Within ML-r²SCAN+rVV10, the Au (111)/ML WSSe (Se side down) contact is found to have an unrelaxed work of adhesion of 0.60 J/m².
monolayer arsenene on Cd(10-10) was studied in ML-r²SCAN+rVV10, where its unrelaxed work of adhesion equals 0.39 J/m².
Within ML-r²SCAN+rVV10, the In (101)/ML BiOI contact is found to have an unrelaxed work of adhesion of 0.32 J/m².
Within ML-r²SCAN+rVV10, monolayer WSe2 on Ni(111) is found to have an unrelaxed work of adhesion of 1.07 J/m².
Within ML-r²SCAN+rVV10, the Sb (0001)/ML HfS2 contact is found to have an unrelaxed work of adhesion of 0.25 J/m².
the TaC (100)/ML SnSe contact was studied in ML-r²SCAN+rVV10, where its unrelaxed work of adhesion equals 0.85 J/m².
the Nb (110)/ML PtTe2 contact was studied in ML-r²SCAN+rVV10, where its unrelaxed work of adhesion equals 2.02 J/m².
Within ML-r²SCAN+rVV10, the NbN (100)/ML TiS3 contact is found to have an unrelaxed work of adhesion of 2.42 J/m².
Within ML-r²SCAN+rVV10, the Ir (100)/ML SnS contact is found to have an unrelaxed work of adhesion of 2.86 J/m².
Within ML-r²SCAN+rVV10, the Hf (10-10)/ML Sb2Te3 contact is found to have an unrelaxed work of adhesion of 4.42 J/m².
monolayer Sb2Te3 on Nb(100) was studied in ML-r²SCAN+rVV10, where its unrelaxed work of adhesion equals 4.68 J/m².
Within ML-r²SCAN+rVV10, the TiC (100)/ML WSSe (Se side down) contact is found to have an unrelaxed work of adhesion of 0.42 J/m².
Within ML-r²SCAN+rVV10, the Cd (10-10)/ML h-BN contact is found to have an unrelaxed work of adhesion of 0.31 J/m².
Within ML-r²SCAN+rVV10, the ZrTe2/ML Sb2Te3 contact is found to have an unrelaxed work of adhesion of 0.26 J/m².
Within ML-r²SCAN+rVV10, the NiSi2 (111)/ML WSi2N4 contact is found to have an unrelaxed work of adhesion of 0.32 J/m².
the TiN (100)/ML GaTe contact was studied in ML-r²SCAN+rVV10, where its unrelaxed work of adhesion equals 0.53 J/m².